Every entry in this file is a machine-learned estimate of what the listed functional would return, not a calculated or measured result. Some random noise has been added.

The binding energy (cost of moving the two defects far apart, all species neutral) obtained with ML-estimated HSE06 for the Hf_i defect with the C-on-Zn substitution as its nearest neighbour in zinc-blende ZnSe is about 3.7 eV.
Result for a single B interstitial with Na occupying one Zn site as its nearest neighbour in zinc-blende ZnSe, ML-estimated HSE06 level, defect binding energy (pair and separate parts all uncharged, positive means bound): 2.66 eV.
The ML-estimated HSE06 result for the neutral complex binding energy of As substituting for Si immediately neighbouring N occupying one C site in SiC (F-43m) is 0.74 eV.
Within the ML-estimated HSE06 approximation, the binding energy for Cu on the Zn sublattice adjacent to Nb at an interstitial site in ZnTe (F-43m) (remark: all defects neutral) takes the value 2.5 eV.
In ML-estimated HSE06, the binding energy (cost of moving the two defects far apart, all species neutral) associated with one Pd atom in an interstitial position directly beside the W interstitial in polar orthorhombic HfO2 is 1.5 eV.
Applied to the first-neighbour pair formed by Br on the S sublattice and F on the S sublattice in zinc-blende ZnS, ML-estimated HSE06 gives the neutral-state binding energy as 0.81 eV.
For a system consisting of Bi occupying one S site as a nearest neighbour of the Al_i defect in bulk 2H-WS2, the ML-estimated HSE06 neutral-pair binding energy (positive when the pair is more stable than its separate neutral parts) is 1.49 eV.
Method: ML-estimated HSE06; property: complex binding energy (sum of the two neutral formation energies minus that of the neutral pair); structure: LaAlO3 (R-3c) containing vanadium occupying one La site and the Si-on-La substitution as nearest neighbours; value: about 1.8 eV.
ML-estimated HSE06 predicts the binding energy (neutral pair relative to its separate neutral parts, positive if bound) for the Ta_i defect paired with an extra O atom between lattice sites at nearest-neighbour distance in zinc-blende InP to be 2.45 eV.
System: one Al atom in an interstitial position and a single Ru atom replacing In in adjacent positions in the In0.5Ga0.5As, with In and Ga in alternate (001) planes (the real alloy is mostly random) lattice; functional: ML-estimated HSE06; pair dissociation energy (energy needed to split the neutral pair into isolated neutral defects): 1.7 eV.
For In2O3 (Ia-3) containing Pt on the In sublattice and the Bi_In substitutional defect as nearest neighbours, ML-estimated HSE06 gives the pairing energy (isolated neutral defects minus neutral pair, positive if bound) as 0.3 eV.
At the ML-estimated HSE06 level, the binding energy for the product of the Na interstitial falling into the O vacancy in LaAlO3 (R-3c) (remark: all defects neutral) is 2.0 eV.
With exchange and correlation described by ML-estimated HSE06, the binding energy (neutral pair relative to its separate neutral parts, positive if bound) for interstitial Li taken up by a vacancy left by a missing Ge atom in GeO2 (P3121) is about 4.43 eV.
In the ML-estimated HSE06 description of the Si_P substitutional defect as a nearest neighbour of interstitial F in zinc-blende GaP, the neutral complex binding energy is 1.41 eV.
With ML-estimated HSE06, the defect-defect binding energy for the 1NN complex of an extra C atom between lattice sites with the Ru interstitial in quartz-type GeO2 (remark: all defects neutral) is 4.19 eV.
Next is the Bi_O substitutional defect in the first coordination shell of Mn on the Ga sublattice in InGaZnO4 (remark: all defects neutral), where ML-estimated HSE06 puts the defect-defect binding energy at 0.3 eV.
